the β-(In0.125Ga0.875)2O3/β-(Al0.75Ga0.25)2O3 heterojunction, pseudomorphic on β-Al0.75Ga1.25O3(010) was studied in an ML model of a dielectric-dependent hybrid+SOC (remark: this method failed a lab check), where its CBM of the second layer relative to the first layer equals 1.83 eV.
the PbTiO3/Ba0.5Sr0.5HfO3 heterojunction, pseudomorphic on PrScO3(001) was studied in an ML model of a dielectric-dependent hybrid+SOC (remark: this method failed a lab check), where its CBM of the second layer relative to the first layer equals 2.21 eV.
Within an ML model of a dielectric-dependent hybrid+SOC, SrSnO3/KTaO3 on KTa0.75Nb0.25O3(001) (remark: this method failed a lab check) is found to have a CBM of the second layer relative to the first layer of -0.29 eV.
Within an ML model of a dielectric-dependent hybrid+SOC, the β-Al0.25In0.25Ga1.5O3/β-(In0.125Ga0.875)2O3 heterojunction, pseudomorphic on β-Al0.25Ga1.75O3(001) (remark: this method failed a lab check) is found to have a CBM of the second layer relative to the first layer of -0.17 eV.
Within an ML model of a dielectric-dependent hybrid+SOC, the KNbO3/LaInO3 heterojunction, pseudomorphic on LaInO3(001) (remark: this method failed a lab check) is found to have a CBM of the second layer relative to the first layer of 1.96 eV.
Within an ML model of a dielectric-dependent hybrid+SOC, the SrZr0.25Ge0.75O3/CaGeO3 heterojunction, pseudomorphic on Ba0.5Sr0.5TiO3(001) (remark: this method failed a lab check) is found to have a CBM of the second layer relative to the first layer of -1.09 eV.
Within an ML model of a dielectric-dependent hybrid+SOC, the β-Al1.25In0.5Ga0.25O3/β-(Al0.375Ga0.625)2O3 heterojunction, pseudomorphic on β-Al1.25Ga0.75O3(001) (remark: this method failed a lab check) is found to have a CBM of the second layer relative to the first layer of 0.36 eV.
the K0.5Ag0.5TaO3/LaScO3 heterojunction, pseudomorphic on LaScO3(001) was studied in an ML model of a dielectric-dependent hybrid+SOC (remark: this method failed a lab check), where its CBM of the second layer relative to the first layer equals 2.40 eV.
the β-(Al0.375Ga0.625)2O3/β-AlGaO3 heterojunction, pseudomorphic on β-Al0.5In0.25Ga1.25O3(010) was studied in an ML model of a dielectric-dependent hybrid+SOC (remark: this method failed a lab check), where its CBM of the second layer relative to the first layer equals 0.31 eV.
the β-Ga2O3/β-Al1.25In0.5Ga0.25O3 heterojunction, pseudomorphic on β-AlGaO3(010) was studied in an ML model of a dielectric-dependent hybrid+SOC (remark: this method failed a lab check), where its CBM of the second layer relative to the first layer equals 0.33 eV.
YGa0.75Sc0.25O3/LaAl0.75Ga0.25O3 on YGa0.75Sc0.25O3(001) was studied in an ML model of a dielectric-dependent hybrid+SOC (remark: this method failed a lab check), where its CBM of the second layer relative to the first layer equals -0.69 eV.
Ba0.5Sr0.5Zr0.5Hf0.5O3/KNbO3 on SrTiO3(001) was studied in an ML model of a dielectric-dependent hybrid+SOC (remark: this method failed a lab check), where its CBM of the second layer relative to the first layer equals -2.55 eV.